Note: every value here is a machine-learned estimate of the named method's result; none was calculated or measured. Some random noise has been added.

For an extra Sc atom between lattice sites at the interface between Er3Si5 and Si(110) (remark: an idealized interface), we find the ML-estimated r2SCAN interface segregation energy to be about -2.0 eV.
ML-estimated r2SCAN | As at a site normally held by Si located at the Si(111)/IrO2 (rutile type) boundary (remark: an idealized interface) | minimum segregation energy (interface minus semiconductor interior, at the most favourable site) | about -1.3 eV
Our ML-estimated r2SCAN estimate of the dopant segregation energy (best interface site relative to the semiconductor interior, negative if the interface is preferred) for one N atom in place of a host Si atom at the plane of contact between TaGe2 and Si(001) (remark: an idealized interface) is -2.21 eV.
Note that the ML-estimated r2SCAN minimum segregation energy (interface minus semiconductor interior, at the most favourable site) for one H atom in an interstitial position at the SiGe(110) face beneath a layer of NbGe2 (remark: an idealized interface) is -1.3 eV.
In ML-estimated r2SCAN, the segregation energy (energy change on moving the dopant from inside the semiconductor to its most stable interface site) associated with the Sb (arsenic type)/Ge(001) heterointerface hosting the As_Ge substitutional defect (remark: an idealized interface) is -1.00 eV.
For a single Hf interstitial sitting between the amorphous Zr0.7La0.3O1.85 film and the Si(001) surface (remark: an idealized interface; a learned potential made the glass), the dopant segregation energy (best interface site relative to the semiconductor interior, negative if the interface is preferred) expected from ML-estimated r2SCAN is -2.7 eV.
Question: For an interstitial O atom at the interface that Si(001) forms with RhBi (remark: an idealized interface), what is the segregation energy per atom (most stable interface position minus a position inside the semiconductor) in ML-estimated r2SCAN? Answer: -0.6 eV.
